Machine-learning estimates, not calculations

Compound  Symmetry  System  Functional  Migration barrier [eV]
silicon carbide  P63mc  In diffusing interstitially, 4H, +1 charge state  surrogate r2SCAN  2.03
calcium fluoride  Fm-3m  Ge diffusing interstitially, fluorite-type, +2 charge state  ML-r2SCAN  1.79
zinc telluride  F-43m  V_Zn-mediated Nb_Zn diffusion, zinc-blende, -2 charge state  ML-predicted r2SCAN  1.55
alumina  R-3c  Sb diffusing interstitially, corundum, +3 charge state  surrogate r2SCAN  3